Estimates for ideal, clean interfaces

compound	functional	remark	result
Pm-3m CsBr(110) on P4/nmm LaOCl(001)	estimated r²SCAN+rVV10	-	work of interfacial separation 0.2 J m-2
Mg(0001) on a MgSiN₂(100) (β-NaFeO2 type) substrate	estimated r²SCAN+rVV10	this method failed its lab check	work of separation (WoS) 1.5 J m-2